Estimates from a network trained on simulations for possibly hypothetical materials (not first-principles results).

Compound & Symmetry & Case & Functional & Remark & Result \\
\hline
Mg & Fm-3m & dilute P solute & ML-r2SCAN & - & solution energy relative to the elemental solute -0.66 eV \\
Ag2CdSSe3Si & Cm & substitutional P impurity at the S site & ML-r2SCAN+rVV10 with HSE06 band edges & further charges may be stable & (0/-1) level relative to the valence band maximum 0.71 eV \\
AuBa3O4 (100) & I4/mmm & - & ML-r2SCAN+rVV10 & - & surface energy γ 0.68 J/m2 \\
fcc Pt & - & dilute solid solution of palladium & ML-r2SCAN & - & solution energy relative to the elemental solute -0.21 eV \\
Sr2CoGa4Ge2 & P2/m & - & ML-r2SCAN & - & resistivity ρ at 300 K 57 μΩ-cm \\
Au2Te3Cl2 & R-3m & - & ML-r2SCAN+rVV10 & - & bulk modulus B 32.6 GPa \\
Mg0.1875Zn0.8125O/Al0.625Ga0.375N on GaN(0001) & - & - & ML-HSE06+SOC & this method failed a lab check & VBM of Mg0.1875Zn0.8125O relative to Al0.625Ga0.375N 0.33 eV \\
RuSi2 & Pnnm & neutral Ru vacancy, Ru-rich conditions & ML-r2SCAN & - & E_form 3.84 eV \\
CuGaSe2(103)/SnSe(010) (Cmcm) & - & - & ML-r2SCAN+rVV10 with HSE06 band edges & - & VBM of CuGaSe2 relative to SnSe -0.50 eV \\
V4Cu6Mo3Se12O6 & P1 & - & ML-r2SCAN+U & - & formation energy from the elements -0.98 eV/atom \\
amorphous Al20.3Si13Ta2.9O63.8 & - & - & ML-r2SCAN & a learned potential made the glass & ΔE_form -3.01 eV/atom \\
Zn0.4375Cd0.5625Se/In0.625Al0.375As0.6875P0.3125 on InP(001) & - & - & ML-HSE06+SOC & this method failed a lab check & VBM of Zn0.4375Cd0.5625Se relative to In0.625Al0.375As0.6875P0.3125 -0.55 eV \\